Surrogate-model predictions:

Compound & Symmetry & Functional & Shear modulus [GPa] \\
\hline
Ti4Ca3BO16 & I-4, no. 82 & ML-GGA-PBEsol & 35.8 \\